Note: every value here is a machine-learned estimate of the named method's result; none was calculated or measured. Some random noise has been added.

The estimated r2SCAN value of the film-substrate work of separation (including relaxation, with the impurity remaining on the surface where it is more stable) for the interface between W(110) and Pd2Si(10-11) (Fe2P structure) containing B impurities at 4.7e14 cm⁻² (remark: not checked against measurements) is 2.9 J/m².
Method: estimated HSE06; property: complex binding energy (sum of the two neutral formation energies minus that of the neutral pair); structure: one Sc atom in an interstitial position in the first coordination shell of Sn occupying one Ge site in GeO2 (P42/mnm); value: 0.6 eV.
For the bulk-to-interface transfer energy (dopant energy at the best interface site minus that in the semiconductor) of the Al_i defect at the plane of contact between Pt3Si and Ge(111) (remark: an idealized interface), estimated r2SCAN yields -3.8 eV.
For the 1NN complex of one Ni atom in an interstitial position with Ni substituting for Si in Si2N2O, the binding energy (separated minus paired, all defects neutral) at the estimated HSE06 level of theory is 5.57 eV.
For the minimum segregation energy (interface minus semiconductor interior, at the most favourable site) of an extra Cu atom between lattice sites at the interface of WC on Si(001) (remark: an idealized interface), estimated r2SCAN yields about -1.0 eV.
For the nearest-neighbour configuration of the Ba-on-Al substitution and P on the O sublattice in rhombohedral LaAlO3 (remark: all defects neutral), the estimated HSE06 binding energy is 1.65 eV.
The estimated r2SCAN functional places the segregation energy (minimum dopant energy over interface sites minus its energy within the semiconductor) for As on the Si sublattice at the interface of Si(001) with an overlayer of amorphous SnO2 (remark: an idealized interface; a learned potential made the glass) at -1.10 eV.
The pairwise binding energy that estimated HSE06 assigns to the nearest-neighbour pair of P on the As sublattice and substitutional In on the Al site in zinc-blende AlAs (remark: all defects neutral) is 0.60 eV.
The estimated r2SCAN prediction for the work of adhesion (energy per area to part the interface into relaxed surfaces, leaving the impurity where the energy is lower) of Au(111) on RuO2(101) (rutile structure) with C at 13.4 atoms per nm² where the two meet (remark: not checked against measurements) is 0.46 J/m2.
With estimated HSE06, the binding energy for a defect pair in Ge with La occupying one Ge site next to a single O interstitial (remark: all defects neutral) is 1.7 eV.
The estimated HSE06 prediction for the pair binding strength (energy by which the neutral pair lies below its separate neutral constituents) of substitutional Fe on the Mo site adjacent to substitutional O on the Se site in monolayer MoSe2 is 0.4 eV.
Applied to a layer of Hf(0001) on a substrate of baddeleyite-type HfO2(111) with O at 0.61 monolayer coverage sandwiched between them (remark: not checked against measurements), estimated r2SCAN gives the relaxed separation work as about 1.4 J/m2.
For Ga substituting for Si at the interface of Si(001) with an overlayer of WGe2 (remark: an idealized interface), we find the estimated r2SCAN segregation energy (minimum dopant energy over interface sites minus its energy within the semiconductor) to be about -0.86 eV.
Evaluating the bulk-to-interface transfer energy (dopant energy at the best interface site minus that in the semiconductor) for the Sc_i defect sitting between the ScCo (relaxed from COD 1523971) film and the Si(110) surface (remark: an idealized interface) with estimated r2SCAN gives -2.1 eV.
Entry for Sb(0001) deposited over Cl at an areal density of 2.9 nm^-2 on Sc2O3(110) (bixbyite structure) (remark: not checked against measurements): estimated r2SCAN film-substrate work of separation (including relaxation, with the impurity remaining on the surface where it is more stable) = 0.4 J/m².
Density functional theory with estimated r2SCAN puts the segregation energy (dopant energy at the best interface site minus that inside the semiconductor) for Li at an interstitial site where PdGe meets Si(001) (remark: an idealized interface) at -0.3 eV.
